Within ML-r2SCAN meta-GGA, AcY$_2$Si$_2$ (P4/mmm, tetragonal) is found to have an estimated E$_{gap}$ of 0.00 eV.
Within ML-r²SCAN with HSE06's shift, amorphous Zn45In24W21Sn10 oxide (remark: a learned potential made the glass; this method failed a lab check) is found to have an estimated band gap energy by the Tauc method of 3.42 eV.
AlTiTaN4 (Pnma) was studied in ML-HSE06 hybrid DFT, where its clamped-ion dielectric permittivity ε(∞) equals 9.3.
Within ML-r2SCAN meta-GGA, TiCo$_6$Al$_6$ (Immm, orthorhombic) is found to have a ħω_p of 2.68 eV.
Within ML-r²SCAN+rVV10, amorphous Zn83Sn11Mg6 oxide (remark: a learned potential made the glass) is found to have a modulus of elasticity of 99 GPa.
Se on As's site in Ba2MgAs2 (Cmc21) was studied in ML-HSE06 hybrid DFT (remark: further charges may be stable), where its (0/+1) donor level above the valence band equals 1.49 eV.
Th$_2$Zr$_3$Be$_{20}$N$_{20}$ (Amm2, orthorhombic) was studied in ML-r2SCAN meta-GGA, where its formation energy from the elements equals -1.30 eV atom⁻¹.
Within ML-r²SCAN with HSE06 band edges, a Dy-for-Ag substitution in Al2CuAgO4 (#187) (remark: further charges may be stable; 4f levels left out) is found to have a (0/+1) donor level above the valence band of 1.79 eV.
Within ML-r2SCAN meta-GGA, one arsenic and one oxygen atom with their lattice sites swapped in Rb$_3$Y$_2$(AsO$_4$)$_3$ (C2, monoclinic) (charge: 0) is found to have a formation energy of a close antisite pair of 6.60 eV.
Within ML-HSE06 hybrid DFT, amorphous Si60Al22Ta18 oxynitride with 38% N (remark: a learned potential made the glass) is found to have an estimated energy gap including band tails of 3.54 eV.
Within ML-r2SCAN meta-GGA, Y$_6$Au$_2$Al (Immm, orthorhombic) is found to have a formation energy from the elements of -0.53 eV atom⁻¹.
Within an ML model of the study of a defect (r²SCAN+rVV10, against HSE06's band edges), the N$_{\mathrm{Se}}$ defect in Be$_4$TeSe$_3$ (Pmn2$_1$, orthorhombic) (remark: further charges may be stable) is found to have a mid-gap defect formation energy in the most favourable chemical-potential limit of 0.97 eV.
Within an ML model of a dielectric-dependent hybrid with spin–orbit coupling, the BaTiO$_3$–Ca$_{0.5}$Pb$_{0.5}$Hf$_{0.5}$Ti$_{0.5}$O$_3$ heterointerface, (001) orientation, at the in-plane lattice constant of LaAl$_{0.75}$Lu$_{0.25}$O$_3$ (remark: this method failed a lab check) is found to have a VBO (BaTiO$_3$ − Ca$_{0.5}$Pb$_{0.5}$Hf$_{0.5}$Ti$_{0.5}$O$_3$) of -1.10 eV.
Within ML-r²SCAN+rVV10 with HSE06 band edges, rhombohedral MgTiO$_3$ (0001) on tetragonal CuInSe$_2$ (110) is found to have a VBO (MgTiO$_3$ − CuInSe$_2$) of -2.75 eV.
Within ML-r2SCAN meta-GGA, a dilute solid solution of gold in Zn (Fm-3m, cubic) is found to have an enthalpy of dissolution of the solute from its elemental form of -0.14 eV.
LiMn(SO$_4$)$_2$ (C2/m, monoclinic) was studied in ML-r²SCAN+U, where its formation energy from the elements equals -1.78 eV atom⁻¹.
Within an ML model of a dielectric-dependent hybrid with spin–orbit coupling, BiInO3/AlGa0.75Y0.25O3 on SrHf0.25Ti0.75O3(001) (remark: this method failed a lab check) is found to have a VBO (BiInO$_3$ − AlGa$_{0.75}$Y$_{0.25}$O$_3$) of 1.10 eV.
Within ML-r²SCAN+rVV10, Pd (001) in contact with rutile-structured GeO$_2$ (101) (remark: this method failed a lab check) is found to have a work of separation W$_{sep}$ of 1.61 J/m^2.
a PdGa$_5$/SiGe (110) Schottky junction was studied in ML-r²SCAN with HSE06 band edges (remark: this method failed a lab check), where its electron barrier height equals 0.89 eV.
monolayer SnO supported on ZrSiTe was studied in ML-r²SCAN+rVV10, where its unrelaxed W$_{sep}$ equals 0.39 J/m^2.
amorphous Fe-B-Al (12 at.% B and 4 at.% Al, balance Fe) was studied in ML-r2SCAN meta-GGA (remark: a learned potential made the glass), where its density equals 7.27 g/cm3.
Within ML-r2SCAN meta-GGA, Sc6Ag5Pt (Cmmm) is found to have a ħω_p of 4.28 eV.
the interface between Hf$_3$Pt and a-ZrO$_2$ was studied in ML-r2SCAN meta-GGA (remark: a learned potential made the glass; this method failed a lab check), where its effective work function (EWF) equals 3.67 eV.
The P$_{\mathrm{S}}$ defect in MnS (Fm-3m, cubic) was studied in ML-r²SCAN with HSE06 band edges (remark: further charges may be stable), where its (0/+1) donor level above the valence band equals 0.39 eV.
Within ML-r²SCAN+rVV10, HfTeS (2L) (remark: this method failed a lab check) is found to have an ideal work of separation of 0.278 J/m^2.
Within ML-r2SCAN meta-GGA, amorphous Se-As-Te (40 at.% As and 3 at.% Te, balance Se) (remark: a learned potential made the glass) is found to have a static relative permittivity of 11.9.
Within ML-r2SCAN meta-GGA, Zr$_2$PON (Pbca, orthorhombic) is found to have an ε$_∞$ (r2SCAN) of 12.4.
Ge11As7 (P2/m) was studied in ML-r2SCAN meta-GGA, where its formation energy from the elements equals -0.01 eV atom⁻¹.
CoC$_4$H$_2$O$_4$·3H$_2$O (P-1, triclinic) was studied in ML-HSE06 hybrid DFT, where its estimated E$_{gap}$ equals 3.78 eV.
Within ML-r2SCAN meta-GGA, Li2NbVS4 (P-6m2) is found to have a modulus of elasticity in shear of 53 GPa.
Within ML-r2SCAN meta-GGA, BaSnNbN$_3$ (P4/nmm, tetragonal) is found to have an estimated E$_{gap}$ of 0.06 eV.
Within ML-r²SCAN+rVV10, Ag$_2$CdSiSSe$_3$ (Cm, monoclinic) (remark: without LO-TO splitting) is found to have an ω$_{max}$(Γ) of 476 cm⁻¹.